Machine-learning estimates for real and hypothetical materials (not simulated directly)

ML-r2SCAN gives a Sc3Ir(111) slab (Cmcm) a surface energy of 1.3 J m-2.
ML-PBEsol predicts that a SmTlBi2(201) slab (P4/nmm) has a surface energy of 0.6 J m-2.
ML-r2SCAN predicts that a SrGeSi4(10-12) slab (P-3m1) has a surface energy of 1.0 J m-2.
ML-r2SCAN gives an YMg2Ir(112) slab (Cmcm) a surface energy of 1.1 J m-2.
ML-r2SCAN predicts that a MgMn4Ga3(110) slab (Im-3m) has a surface energy of 1.2 J m-2.
ML-r2SCAN+U+rVV10 gives a NdRuO3(203) slab (Pnma) a surface energy of 1.8 J m-2.
ML-r2SCAN+rVV10 predicts that the (20-1) surface of BiI2Cl (C2/m) has a surface energy of 0.1 J m-2.
ML-r2SCAN+rVV10 predicts that the (02-1) surface of CsLiTe (P-1) has a surface energy of 0.3 J m-2.
ML-r2SCAN+rVV10 predicts that a Ca2ZrScNi2(021) slab (Cm) has a surface energy of 0.9 J m-2.
ML-r2SCAN predicts that a K3BiO4(10-3) slab (P-1) has a surface energy of 0.4 J m-2.
ML-r2SCAN+rVV10 predicts that a Cs4SnTe4(100) slab (P-43m) has a surface energy of 0.2 J m-2.
ML-r2SCAN predicts that the (100) surface of MgTiCl4 (P2/c) has a surface energy of 0.2 J m-2.
ML-r2SCAN predicts that a NbTe(111) slab (Cmme) has a surface energy of 0.4 J m-2.
ML-r2SCAN gives a HfW2O8(100) slab (C2/c) a surface energy of 0.6 J m-2.
ML-r2SCAN predicts that a BaZn2Ga2(111) slab (P4/nmm) has a surface energy of 0.8 J m-2.
ML-r2SCAN predicts that a La2RhGa(100) slab (P21/m) has a surface energy of 0.8 J m-2.